Estimated by a model fitted to DFT

ML-predicted r2SCAN+rVV10 run on ErSb(100)/TiGa3(001) stack finished: work of separation = 1.66 J/m²
ML-predicted r2SCAN+rVV10 run on P4/mbm Hf3Ge2(100) on Cmcm BaPd(010) finished: work of separation = 1.67 J/m²
ML-predicted r2SCAN+rVV10 run on ZrRu(111)/CuTe(001) stack finished: work of separation = 2.27 J/m²
ML-predicted r2SCAN+rVV10 run on I-4 ZnAl2Te4(100) on R-3m LaCuO2(01-12) finished: work of separation = 0.26 J/m²
ML-predicted r2SCAN+rVV10 run on NaBr(100)/RbLuSe2(0001) stack finished: work of separation = 0.19 J/m²
ML-predicted r2SCAN+rVV10 run on P42/mnm Ti2N(110) on F-43m HoAuSn(110) (remark: this method failed a lab check: work of separation) finished: work of separation = 3.07 J/m²
ML-predicted r2SCAN+rVV10 run on Ir3Si(101)/YbIn(111) stack finished: work of separation = 3.36 J/m²
ML-predicted r2SCAN+rVV10 run on Ti2GaN(0001)/Be(10-10) stack finished: work of separation = 4.63 J/m²